According to ML-DFT (r2SCAN), the (01-18) surface plane of rhombohedral Sn2HgSr4 (No. 166) has an ionization energy of 2.84 eV.

According to ML-DFT (r2SCAN), the (031) surface plane of orthorhombic NpY2N4 (No. 55) has an ionization energy of 3.38 eV.